Crystal & Space group & System & Method & E$_{vac}$ − E$_{VBM}$ [eV] \\
\hline
Ag$_3$Ca$_2$SbO$_6$ & R$\bar{3}$c, rhombohedral & (11$\bar{2}$0) surface plane & ML-DFT-r2SCAN & 4.9 \\
ordered Ba$_{0.75}$Sr$_{0.25}$O & R$\bar{3}$c, rhombohedral & (0001) surface plane & ML-r2SCAN+rVV10 & 3.0 \\
Ca$_2$InGaS$_5$ (calcium indium gallium sulfide) & Cmc2$_1$, orthorhombic & (021) surface plane & ML-r2SCAN+rVV10 & 5.7 \\
KNiO$_2$ (potassium nickel oxide) & P3$_1$21, trigonal & (0001) surface plane & ML-DFT-r2SCAN & 3.6 \\
NaLi$_2$O$_4$ (sodium lithium oxide) & P2/c, monoclinic & (10$\bar{1}$) surface plane & ML-DFT-r2SCAN & 4.3 \\
Si$_6$AgTe$_3$RhS$_{11}$ & P3m1, trigonal & (0001) surface plane & ML-r2SCAN+rVV10 & 5.1 \\
CaZn(CN$_2$)$_2$ & Pbca, orthorhombic & (100) surface plane & ML-r2SCAN+rVV10 & 5.6 \\
Ba$_2$Ti$_2$GeO$_8$ & Cmm2, orthorhombic & (110) surface plane & ML-DFT-r2SCAN & 5.8 \\
Sr$_2$ZnPN & P2$_1$/m, monoclinic & (001) surface plane & ML-DFT-r2SCAN & 2.5 \\
YP5 & P21/m & (10-1) surface & ML-r2SCAN+D4 & 5.0 \\
Y2GeTe4 & Pnma & (100) surface & ML-DFT-r2SCAN & 5.3 \\
FrK2MnTlZnF8 & P-1 & (001) surface & ML-r2SCAN+U+rVV10 & 4.3 \\
Cs$_2$PBr$_5$ & I4mm, tetragonal & (107) surface plane & ML-r2SCAN+rVV10 & 5.8 \\
Rb$_2$Pb$_2$Se$_3$ (rubidium lead selenide) & C2/c, monoclinic & (001) surface plane & ML-r2SCAN+rVV10 & 3.9 \\
CuBe$_2$InS$_4$ (copper beryllium indium sulfide) & I$\bar{4}$2m, tetragonal & (102) surface plane & ML-r2SCAN+rVV10 & 5.5 \\
CoSnF$_4$ (cobalt tin fluoride) & P4/nmm, tetragonal & (001) surface plane & ML-DFT-r2SCAN & 5.2 \\